Surrogate-model predictions

We ran ML-estimated HSE06 on a phosphorus–yttrium defect pair (P$_{Al}$–Y$_{Al}$) in alpha-alumina (remark: shallow levels aren't counted) and found that its transition level above valence band (+2/0) is 4.78 eV.
We ran surrogate r2SCAN on Au$_{i}$ migration in zirconia (space group No. 137) (tetragonal, 1+ charge state) and found that its migration barrier is 1.67 eV.
We ran surrogate HSE06 on an arsenic–antimony defect pair (As$_{O}$–Sb$_{Ga}$) in beta-gallium oxide (remark: shallow levels aren't counted) and found that its transition level above valence band (+7/+5) is 0.58 eV.
We ran ML-predicted HSE06 on a nitrogen–nickel defect pair (N$_{i}$–Ni$_{i}$) in silicon and found that its binding energy (positive if they attract) (N_i(0) + Ni_i(0) → N_i–Ni_i(0)) is 0.76 eV.
We ran ML-r2SCAN on Nb migration by the vacancy mechanism in ZnO (space group P63mc) (wurtzite, on Zn's site, paired with a vacancy of Zn, charge -1) and found that its migration barrier is 1.52 eV.
When a phosphorus–phosphorus defect pair (P$_{S}$–P$_{W}$) in tungstenite (tungsten disulfide) (space group No. 194) is calculated with ML-estimated HSE06 (remark: shallow levels aren't counted), the transition level below conduction band (0/-1) is 1.03 eV.
We ran ML-HSE06 on a sodium–scandium defect pair (Na$_{Ga}$–Sc$_{Ga}$) in gallium arsenide and found that its binding energy (positive if they attract) (Na_Ga(0) + Sc_Ga(0) → Na_Ga–Sc_Ga(0)) is 0.09 eV.
When Si on Zn's site next to a vacancy of Zn in zinc-blende ZnSe (space group F-43m) is calculated with ML-estimated HSE06 (remark: shallow levels aren't counted), the transition level below conduction band (+2/+1) is 2.36 eV.
We ran ML-predicted HSE06 on a phosphorus–silicon defect pair (P$_{La}$–Si$_{La}$) in hexagonal lanthanum oxide (remark: shallow levels aren't counted) and found that its transition level above valence band (-1/-3) is 4.57 eV.
We ran estimated HSE06 on In on Hf's site next to interstitial Fe in monoclinic HfO2 (space group P21/c) (remark: shallow levels aren't counted) and found that its transition level above valence band (+2/+1) is 2.16 eV.
We ran surrogate HSE06 on an oxygen–beryllium defect pair (O$_{N}$–Be$_{i}$) in gallium nitride and found that its binding energy (positive if they attract) (O_N(+1) + Be_i(+2) → O_N–Be_i(+3)) is -1.23 eV.
When a beryllium–iron defect pair (Be$_{In}$–Fe$_{In}$) in cubic indium oxide is calculated with ML-HSE06 (remark: shallow levels aren't counted), the transition level below conduction band (+1/0) is 1.68 eV.